Machine-learning estimates, not calculations

estimated r2SCAN predicts that vacancy-mediated Si diffusion on the Ca sublattice in fluorite-type CaF2 (neutral) has a migration barrier of 1.99 eV. estimated HSE06 gives a N–Al defect pair (N(C)–Al(C)) in 4H-SiC a binding energy Eb for Al(C)^{0} + N(C)^{+} -> (Al(C)-N(C))^{+} (> 0 is attractive) of 0.37 eV. ML-estimated HSE06 predicts that a H–Ni defect pair (H(i)–Ni(Cd)) in sphalerite-type CdTe has a binding energy Eb for Ni(Cd)^{0} + H(i)^{+} -> (Ni(Cd)-H(i))^{+} (> 0 is attractive) of 0.27 eV. ML-predicted HSE06 gives a Na–In defect pair (Na(W)–In(W)) in 2H-WS2 (remark: shallow levels aren't counted) a transition level ε(−/0) measured from the VBM of 0.03 eV. ML-HSE06 predicts that P on Zn's site next to Te on O's site in InGaZnO4 [P2/m] (an ordered alloy) has a binding energy Eb for P(Zn)^{3+} + Te(O)^{2+} -> (P(Zn)-Te(O))^{5+} (> 0 is attractive) of -1.14 eV. ML-HSE06 gives a Be–K defect pair (Be(i)–K(In)) in CuAu-I ordered In0.5Ga0.5As (ordered alloy structure) a binding energy Eb for EF = Ev + Eg/2 (> 0 is attractive) of 1.62 eV. estimated r2SCAN predicts that vacancy-mediated Ca diffusion on the Ge sublattice in diamond-cubic Ge (-2 charge state) has a migration barrier of 1.97 eV. ML-HSE06 gives Fe on In's site next to Mo on In's site in bixbyite In2O3 [Ia-3] a binding energy Eb for n-type limit, EF = Ec (> 0 is attractive) of 0.53 eV.